Machine-learning estimates for materials that may not exist:

According to ML-r2SCAN+rVV10, glassy 51.5Ga₂O₃·48.5SiO₂ (remark: a learned potential made the glass) has a Young's modulus of 85 GPa.

According to ML-r2SCAN+rVV10, glassy 43.4ZnO·36.1SnO₂·15.7Ga₂O₃·4.8In₂O₃ (remark: a learned potential made the glass) has a Young's modulus of 113 GPa.

At the ML-r2SCAN+rVV10 level, amorphous Ti41Ge24Nb22Ta13 oxide (remark: a learned potential made the glass) shows a Young's modulus of 84 GPa.

According to ML-DFT-r2SCAN, amorphous B36Nb64 (remark: a learned potential made the glass; the modulus is about 15% above a fully relaxed glass's) has a Young's modulus of 204 GPa.

According to ML-r2SCAN+rVV10, amorphous Hf38La34Sc28 oxide (remark: a learned potential made the glass) has a Young's modulus of 114 GPa.

According to ML-r2SCAN+rVV10, glassy 69SiO₂·31SnO₂ (remark: a learned potential made the glass) has a Young's modulus of 69 GPa.

According to ML-r2SCAN+rVV10, glassy As₂₄B₇₆ (density 2.101 g/cm³) (remark: a learned potential made the glass) has a Young's modulus of 166 GPa.

According to ML-r2SCAN+rVV10, amorphous Co55Cu37Hf8 oxide (remark: a learned potential made the glass) has a Young's modulus of 100 GPa.